Properties predicted by machine learning for real and hypothetical materials (not calculations):

V4SiSe4S4 (space group F-43m); ML-r2SCAN; predicted energy band gap: 0.24 eV
amorphous Ti0.6Zr0.4O2 on SiGe3; ML-r²SCAN with hybrid band edges (remark: a learned potential made the glass; this method failed a lab check); ΔE_c (Ti0.6Zr0.4O2 relative to SiGe3): 1.01 eV
a-ZrO2 with a BeLa overlayer, interfacial oxygen 2 nm⁻²; ML-r2SCAN (remark: a learned potential made the glass); W_sep (unrelaxed): 3.90 J m⁻²
TaCr2/Si(001) interface; ML-r²SCAN with HSE06 band edges (remark: this method failed a lab check); electron Schottky barrier: 0.48 eV
NaAg2Se2 (space group P-3m1), (01-11) surface; ML-r2SCAN; HCOO adsorption energy using the regularized-restored SCAN (r²SCAN) functional: -0.64 eV
Sr2Pd3In (space group P63/mmc, #194), (0001) facet; an ML model of the study of adsorption in HSE06+D4 (starting from r²SCAN's structures); H2O adsorption energy (HSE06+D4): -0.91 eV
PtSe3S8 (space group R-3m, #166), calculated at 300 K; ML-r²SCAN+rVV10; lattice thermal conductivity κ_l in the absence of isotopic disorder: 6.9 W/m·K
amorphous Hf58La35Sr7 oxynitride with 49% N; ML-r²SCAN+rVV10 (remark: a learned potential made the glass); E_form: -2.67 eV atom⁻¹
PbNiMnO(VO4)2 (space group Pnma, #62); ML-r²SCAN+U; average electron effective mass: 6.9 mₑ
Tl3NbS4 (space group Pnma, #62); ML-HSE06; electronic part of the relative permittivity (ε_el): 6.38
Mg8SbAs3N12 (space group F-43m, #216), C_As, growth conditions giving the lowest defect formation energy; ML-r²SCAN with HSE06 band edges (remark: further charges may be stable); defect formation energy E^f for a mid-gap Fermi level: 3.65 eV
Hf2Au/Ge(001) interface; ML-r²SCAN with HSE06 band edges (remark: this method failed a lab check); electron Schottky barrier: 0.41 eV